Properties predicted by machine learning (not first-principles results).

AgRuTb4 (F-43m) by ML-r²SCAN+rVV10 -> E 70 GPa